Machine-learning estimates for possibly hypothetical materials (not calculations).

Task: estimate the ML-r2SCAN result for MgZrIn (P-3m1).
Answer: G-modulus 40.1 GPa

Task: estimate the ML-r2SCAN result for La₃NdHf₄O₁₄ (lanthanum neodymium hafnium oxide) (No. 166).
Answer: G-modulus 95 GPa

Task: estimate the ML-r2SCAN result for Mn₂Co₇ intermetallic (No. 69).
Answer: G-modulus 95 GPa

Task: estimate the ML-r²SCAN+rVV10 result for Nd₅Bi₃ intermetallic (No. 193).
Answer: G-modulus 32.9 GPa

Q: What does ML-r²SCAN+rVV10 give for LiSnN (lithium tin nitride) (No. 186)?
A: The G-modulus is 39.8 GPa.

Q: What does ML-r2SCAN give for SrNi3Sb2 (C2/m)?
A: The G-modulus is 33.4 GPa.

Task: estimate the ML-r²SCAN+rVV10 result for Th₅GeP₄ (No. 87).
Answer: G-modulus 59 GPa

Task: estimate the ML-r2SCAN result for Ba3La3Sn4O2 (Immm).
Answer: G-modulus 23.8 GPa